Task: estimate the ML-r2SCAN result for BaBiNbO5 (P-1).
Answer: ε_∞ 3.96

Q: What does ML-HSE06 give for MgEuPSe4 (Ama2)?
A: The predicted E_g is 1.50 eV.

Task: estimate the ML-r2SCAN with HSE06 band edges result for erbium-site terbium (TbEr) in Sc3ErO6 (R-3) (in the growth that favours it most) (remark: further charges may be stable).
Answer: formation energy for E_F in the middle of the band gap 0.12 eV

Task: estimate the ML-r2SCAN+rVV10 result for monolayer WSe2 contacted by WSi2(110).
Answer: unrelaxed W_sep 0.67 J m-2

Task: estimate the ML-HSE06 result for interstitial sodium (Na(i)) in Na12MgZnO8 (P63mc) (remark: further charges may be stable).
Answer: E(+/0) - E_VBM 3.32 eV

Task: estimate the ML-HSE06+SOC result for the ZnCdSe (Zn fraction 0.0625)/ZnMgSe (Zn fraction 0.0625) heterojunction, (001) orientation, at the in-plane lattice constant of InP (remark: this method failed a lab check).
Answer: valence-band offset (Zn0.0625Cd0.9375Se minus Zn0.0625Mg0.9375Se) 0.85 eV

Task: estimate the ML-r2SCAN result for Ca2PtTiO6 (P21/c).
Answer: K_0 193 GPa

Q: What does ML-r2SCAN+rVV10 give for the ZrTe3(001)/Si(110) interface, lattice match 2 (remark: this method failed a lab check)?
A: The ideal work of separation (W_sep) is 0.86 J m-2.

Task: estimate the ML-r2SCAN result for Zn2Er2O5 (R3m) (remark: without LO-TO splitting).
Answer: ω_max(Γ) 660 cm-1

Task: estimate the ML-r2SCAN+rVV10 result for amorphous hafnium aluminum zirconium oxide (Al/(Hf+Al+Zr) = 0.27, Zr/(Hf+Al+Zr) = 0.04) (remark: a learned potential made the glass).
Answer: E 154 GPa

Task: estimate the ML-r2SCAN+rVV10 with HSE06 band edges result for the AlB2-type YSi2(10-10)/SnO2(110) interface (remark: this method failed a lab check).
Answer: n-type Schottky barrier height -0.38 eV

Q: What does ML-HSE06 give for As2O5 (P21/c)?
A: The predicted E_g is 3.43 eV.

Task: estimate the ML-r2SCAN result for As in Pt at 900 K.
Answer: Gibbs energy of GB segregation -0.65 eV

Q: What does ML-r2SCAN+rVV10 give for the (111) surface of Cs4Ge3TeI8 (C2/c)?
A: The γ_surf is 0.20 J m-2.

Task: estimate the ML-r2SCAN+U result for TiMnZn2Si2P6O24 (P1).
Answer: enthalpy of formation -2.56 eV/atom

Q: What does ML-r2SCAN+U give for CaFeSnSb2(NO4)6 (R3)?
A: The modulus of rigidity is 16.8 GPa.